Q: What does ML-HSE06 on a learned potential's paths give for barium vacancy hopping in triclinic BaSrNb<sub>2</sub>Cu<sub>6</sub>O<sub>10</sub> (P-1) (ion charge: 2, path: the easiest)?
A: The barrier height for migration is 1.62 eV.

Q: What does ML-hybrid DFT (HSE06) give for monoclinic CsAlSe<sub>2</sub> (C2/m)?
A: The estimated electronic band gap is 3.74 eV.

Task: estimate the ML-r2SCAN+rVV10 result for CTeSe glass (atomic ratio C:Te:Se = 53:19:28) (remark: a learned potential made the glass).
Answer: ρ 4.37 g cm⁻³

Q: What does ML-hybrid DFT (HSE06) give for CePb₃Cl₈F₂ (Fdd2, orthorhombic)?
A: The estimated electronic band gap is 2.01 eV.

Q: What does ML-r2SCAN+rVV10 with HSE06 band edges give for monoclinic Y<sub>2</sub>MoO<sub>6</sub>(100) covered by cubic BaO(100)?
A: The valence band lineup (BaO measured from Y<sub>2</sub>MoO<sub>6</sub>) is 0.84 eV.

Q: What does ML-DFT (r2SCAN) give for an orthorhombic Hf<sub>2</sub>Ho<sub>2</sub>Ge<sub>3</sub>(001) slab (Cmcm)?
A: The surface formation energy is 1.47 J m-2.

Q: What does ML-DFT (r2SCAN) give for tetragonal Sc<sub>3</sub>In<sub>2</sub>Ga (P4/mmm)?
A: The ħω_p is 3.65 eV.

Task: estimate the ML-r2SCAN+rVV10 result for the tetragonal HfSiS(001)/tetragonal CuGaS<sub>2</sub>(101) interface (remark: this method failed a lab check).
Answer: work of separation 0.33 J m-2

Task: estimate the ML-hybrid DFT (HSE06) result for substitutional bromine in trigonal elemental selenium (P3<sub>1</sub>21) (remark: further charges may be stable).
Answer: (0/-) level relative to the valence band maximum 0.94 eV

Task: estimate the ML-DFT (r2SCAN) result for orthorhombic Ru<sub>3</sub>PtGa<sub>4</sub> (Imm2).
Answer: shear modulus 94 GPa

Task: estimate the ML-r2SCAN+rVV10 with HSE06 band edges result for rhombohedral B<sub>6</sub>P(10-11) covered by cubic PbTe(111).
Answer: valence band lineup (PbTe measured from B<sub>6</sub>P) 1.06 eV

Q: What does ML-RPBE give for a rhombohedral Zr<sub>3</sub>AuZn<sub>8</sub>(21-31) slab (R3m)?
A: The OH adsorption energy using the revised PBE functional of Hammer, Hansen and Nørskov is -1.48 eV.

Q: What does ML-DFT (r2SCAN) give for Si–Al–Sr–O–N glass (25.2 at.% Si, 7.5 at.% Al, 4.9 at.% Sr, 54.3 at.% O and 8.1 at.% N) (remark: a learned potential made the glass)?
A: The formation energy per atom is -2.75 eV atom⁻¹.

Task: estimate the ML model of a dielectric-dependent hybrid + SOC result for the AgTaO<sub>3</sub>–AgSbO<sub>3</sub> heterointerface, pseudomorphic on PbHfO<sub>3</sub>(001) (remark: this method failed a lab check).
Answer: valence band lineup (AgTaO<sub>3</sub> measured from AgSbO<sub>3</sub>) -0.11 eV

Task: estimate the ML-r2SCAN+rVV10 with HSE06 band edges result for Fm-3m RbCl(110) on F-43m InSb(111)A.
Answer: valence band lineup (RbCl measured from InSb) -4.15 eV

Task: estimate the ML-HSE06 + SOC result for the GaN–Zn<sub>0.6875</sub>Mg<sub>0.3125</sub>O heterointerface, pseudomorphic on GaN(0001) (remark: this method failed a lab check).
Answer: conduction band lineup (Mg<sub>0.3125</sub>Zn<sub>0.6875</sub>O measured from GaN) 0.05 eV

Q: What does ML-hybrid DFT (HSE06) give for Rh on As's site in As2O5 (Pmmn) (remark: further charges may be stable)?
A: The (+/0) level relative to the valence band maximum is 0.65 eV.

Task: estimate the ML-r2SCAN+rVV10 result for the cubic PdAs<sub>2</sub>(110)/tetragonal Sr<sub>4</sub>P<sub>2</sub>O(001) interface, coincidence cell 2 (remark: this method failed a lab check).
Answer: work of separation 1.06 J m-2

Q: What does ML-r2SCAN+rVV10 give for the cubic ZnS(110)/orthorhombic Bi<sub>2</sub>TeO<sub>5</sub>(100) interface (remark: this method failed a lab check)?
A: The work of separation is 0.46 J m-2.

Q: What does ML-DFT (r2SCAN) give for rhombohedral La<sub>3</sub>Rh<sub>8</sub>Ga (R3m)?
A: The estimated electronic band gap is 0.00 eV.

Task: estimate the ML-r2SCAN+rVV10 result for an orthorhombic BaCuGe<sub>2</sub>As<sub>5</sub>Se<sub>9</sub>(001) slab (Cmcm) (from the bulk band edges).
Answer: ionization potential 4.83 eV

Task: estimate the ML-hybrid DFT (HSE06) result for a trigonal magnesium monosulfide(10-10) slab (P3<sub>2</sub>21) (from the bulk band edges).
Answer: ionization potential 6.87 eV

Q: What does ML-r2SCAN with HSE06 band edges give for a sulfur-on-antimony antisite in orthorhombic InSbS<sub>3</sub> (Pnma) (in the growth environment that most promotes this defect) (remark: further charges may be stable)?
A: The formation energy with the Fermi level at midgap is 1.20 eV.

Q: What does ML-DFT (r2SCAN) give for tetragonal Hf<sub>4</sub>TaN<sub>5</sub> (I4/mmm)?
A: The room-temperature resistivity is 23.2 μΩ cm.